Estimates, from a fitted model

Example 2.3. KNb(GeO3)3 has an ML-estimated highest phonon frequency of 30 THz.
Example 2.3. Cs5Ti6AgO27 has an ML-estimated band gap of 2.45 electron volts.